Estimated by a model fitted to DFT

We ran surrogate HSE06 on a C_Si substitution next to palladium replacing a silicon atom in silicon and found that its binding energy when E_F lies at the conduction band's bottom is 0.52 eV.
We ran estimated HSE06 on the nearest-neighbour pair of an interstitial Co atom and an extra Co atom between lattice sites in anatase TiO2 in I41/amd and found that its defect-pair binding energy for Co_i(+1) + Co_i(+2) → Co_i–Co_i(+3) is -0.15 eV.